Values estimated by a neural network for materials that may not exist (not calculations).

[ML-HSE06+SOC] In0.125Al0.875As/Hg0.5Zn0.5S heterojunction on a (001) GaAs substrate (remark: this method failed a lab check): hole barrier from In0.125Al0.875As into Hg0.5Zn0.5S = 0.68 eV
[ML-HSE06+SOC] InAs0.5625Sb0.4375/In0.375Al0.5625Ga0.0625As0.9375P0.0625 heterojunction on a (001) InP substrate (remark: this method failed a lab check): hole barrier from InAs0.5625Sb0.4375 into In0.375Al0.5625Ga0.0625As0.9375P0.0625 = 0.93 eV
[ML-HSE06+SOC] Al0.4375Ga0.5625N/In0.375Al0.625N heterojunction on a (0001) In0.25Al0.75N substrate (remark: this method failed a lab check): hole barrier from Al0.4375Ga0.5625N into In0.375Al0.625N = -0.24 eV
[ML-HSE06+SOC] Cd0.125Zn0.875O/GaN heterojunction on a (10−10) In0.1875Ga0.8125N substrate (remark: this method failed a lab check): hole barrier from Cd0.125Zn0.875O into GaN = 0.02 eV
[ML-HSE06+SOC] In0.25Ga0.75P0.3125Sb0.6875/Al0.25Ga0.75As0.0625Sb0.9375 heterojunction on a (001) InAs substrate (remark: this method failed a lab check): hole barrier from In0.25Ga0.75P0.3125Sb0.6875 into Al0.25Ga0.75As0.0625Sb0.9375 = 0.00 eV
[ML-HSE06+SOC] In0.5Ga0.5As0.1875P0.8125/In0.25Al0.75As0.75Sb0.25 on In0.4375Al0.5625P(001) (remark: this method failed a lab check): hole barrier from In0.5Ga0.5As0.1875P0.8125 into In0.25Al0.75As0.75Sb0.25 = -0.49 eV
[ML-HSE06+SOC] AlP/Si0.34375Ge0.65625 on InAs(110) (remark: this method failed a lab check): hole barrier from AlP into Si0.34375Ge0.65625 = -1.04 eV
[ML-HSE06+SOC] Ge0.9375Sn0.0625/Al0.6875Ga0.3125As heterojunction on a (001) GaAs substrate (remark: this method failed a lab check): hole barrier from Ge0.9375Sn0.0625 into Al0.6875Ga0.3125As = 1.16 eV